ML-r²SCAN predicts that O₅Sc₂Ti in Cmcm has an average energy of the polar longitudinal-optic modes of 84.2 meV.
ML-r²SCAN gives GeInO₆P in P4₂nm a maximum energy harvesting figure of merit of 1.57 GPa.
ML-HSE06 predicts that KUO3Br in P21/m has an estimated lowest direct bandgap including spin-orbit interaction of 3.05 eV.
ML-r²SCAN gives BH₄NaO₄ in P2₁2₁2₁ a lateral contraction ratio ν of 0.277.